# Output of a DFT surrogate for real and hypothetical materials (not calculations)

formula & theory & Gibbs energy of GB segregation [eV] \\
\hline
Cu(As) alloy at 500 K & ML-r²SCAN & -0.62 \\